These calculated values have been blurred a little, so none is exact

Crystal, Symmetry, Case, Method, Remark, Result
3C-SiC, -, "interstitial N atoms with charge 0, unpaired electrons: 1", approximate r2SCAN, -, migration barrier (in all three dimensions) 2.45 eV
polar orthorhombic HfO2, -, La on Hf's site next to Mg on Hf's site, approximate HSE06, -, thermodynamic 0/-1 level above the valence band 1.01 eV
HfZrO4, Pc, "Y on the Zr site beside F in place of one O atom, an ordered alloy", approximate HSE06, -, binding energy when E_F lies at mid-gap 0.79 eV
α-quartz SiO2, -, gallium replacing a silicon atom next to a potassium atom at an interstitial site, approximate HSE06, the host may rearrange around Ga_Si–K_i(-2); some electrons of Ga_Si–K_i(-2) may be the host's own, transition level above valence band (0/-2) 6.68 eV
cubic BN, -, first-neighbour pair formed by the H interstitial and a vacant B site, approximate HSE06, -, binding energy when E_F lies at the valence band's top 3.55 eV
silicon, -, Bi on the Si site, approximate HSE06, -, transition level above valence band (+1/0) 0.9 eV
ZnTe, F-43m, "migration of interstitial N, zinc-blende, charge 0, unpaired electrons: 1", approximate r2SCAN, "The search reached its limit of time before it had tried every likely hop, so a lower path is likelier than usual", rate-limiting migration barrier (in all three dimensions) 0.87 eV
cubic Y2O3, Ia-3, F on O's site next to a vacancy of O, approximate HSE06, F_O–v_O(-1) has rearranged away from the named sites, 0/-1 thermodynamic level (from VBM) 5.04 eV
zinc-blende ZnS, -, O on interstitial sites with charge 0, approximate HSE06, -, migration barrier (in all three dimensions) 1.67 eV
sapphire (Al2O3), -, Si on Al's site next to interstitial O, approximate HSE06, -, binding energy (positive if they attract) (Si_Al(-1) + O_i(-2) → Si_Al–O_i(-3)) 0.64 eV
zinc-blende AlAs, -, Ti on the Al site paired with a Al vacancy with charge -2, approximate r2SCAN, -, kinetic barrier to long-range diffusion (in all three dimensions) 2.22 eV
rock-salt MgO, -, interstitial Au atom with charge +1, approximate r2SCAN, -, migration barrier (in all three dimensions) 0.21 eV
wurtzite AlN, P63mc, nearest-neighbour configuration of interstitial H and one B atom in place of a host Al atom, approximate HSE06, -, "energy lowering upon pairing, B_Al(0) + H_i(-1) → B_Al–H_i(-1) -0.01 eV"
hexagonal La2O3, -, one F atom in place of a host O atom with the Y_La substitutional defect as its nearest neighbour, approximate HSE06, -, binding energy when E_F lies at the host's own trapped hole's level -0.36 eV
wurtzite ZnO, P63mc, Ga_Zn-Ga_Zn complex, approximate HSE06, -, binding energy of the complex formed via Ga_Zn(+1) + Ga_Zn(+1) → Ga_Zn–Ga_Zn(+2) -0.75 eV
β-Ga2O3, -, Fe on the Ga site, approximate HSE06, -, ε(0/-1) − E_V 3.86 eV
diamond-cubic Ge, Fd-3m, nearest-neighbour configuration of substitutional Bi on the Ge site and an interstitial H atom, approximate HSE06, -, binding energy (positive if they attract) (Fermi level at mid-gap) 0.49 eV
zinc-blende InP, -, C_P-Zn_In complex, approximate HSE06, -, binding energy for E_F pinned at mid-gap -0.22 eV
m-ZrO2, -, F_i-F_i complex, approximate HSE06, the host may rearrange around F_i–F_i(0); the host may rearrange around F_i(0); F_i can rearrange into a lower defect, binding energy for all-neutral constituents 1.81 eV
diamond, -, vacancy on the C site next to a V_C vacancy, approximate HSE06, -, binding energy (positive if they attract) (v_C(-1) + v_C(0) → v_C–v_C(-1)) 3.82 eV
zinc-blende GaAs, F-43m, first-neighbour pair formed by S on the As sublattice and a single Cu atom replacing Ga, approximate HSE06, -, neutral-state association energy 1.75 eV
wurtzite GaN, -, Ca on Ga's site next to interstitial F, approximate HSE06, Ca_Ga–F_i(0) can rearrange into a lower defect; Ca_Ga–F_i can rearrange into a lower defect; F_i can rearrange into a lower defect, fixed-charge binding energy for Ca_Ga(-1) + F_i(+1) → Ca_Ga–F_i(0) 0.77 eV
BAs, -, "Co interstitial [+1], zinc-blende, unpaired electrons: 2", approximate HSE06, -, migration barrier (in all three dimensions) 2.1 eV
Si2N2O, Cmc21, "C migration by the interstitial mechanism, orthorhombic, charge 0", approximate HSE06, At the highest saddle the closed shell isn't the lowest electronic state, activation energy for migration (in all three dimensions) 3.31 eV